Rough figures, taken from calculations and perturbed at random

Q: What does approximate HSE06 give for B substituting for Si with one B atom in place of a host Si atom as its nearest neighbour in β-Si3N4 (space group P63/m)?
A: The -1/-2 charge-state transition energy above the VBM is 2.04 eV.

Task: estimate the approximate HSE06 result for the B-on-Si substitution and a single Ni interstitial on neighbouring sites in diamond cubic Si (space group Fd-3m).
Answer: thermodynamic charge transition level (0/-1) from the valence band 0.17 eV

Q: What does approximate HSE06 give for C substituting for O and a single N atom replacing O on neighbouring sites in m-ZrO2 (remark: C_O–N_O(+7) may not be converged; a level of C_O–N_O may be missing)?
A: The ε(+7/+5) − E_V is 0.11 eV.

Task: estimate the approximate HSE06 result for the Al_Hf-Ti_Hf pair in monoclinic HfO2 (remark: the host may rearrange around Al_Hf–Ti_Hf(+1)).
Answer: energy of the +1/0 transition above the valence band top 0.57 eV

Q: What does approximate HSE06 give for the 1NN complex of substitutional B on the Al site with the H interstitial in wurtzite AlN?
A: The location of ε(+1/-1) above the valence band edge is 4.03 eV.

Task: estimate the approximate HSE06 result for the B_Si-P_Si complex in hafnon, HfSiO4 (remark: some electrons of B_Si–P_Si(-4) may be the host's own; B_Si–P_Si(-4) may not be converged).
Answer: -2/-4 charge-state transition energy above the VBM 6.93 eV

Q: What does approximate HSE06 give for Li on Al's site in α-Al2O3?
A: The energy of the 0/-1 transition above the valence band top is 1.18 eV.

Task: estimate the approximate HSE06 result for the N_O-V_O pair in rutile GeO2 (space group P42/mnm).
Answer: thermodynamic charge transition level (+2/+1) from the valence band 1.21 eV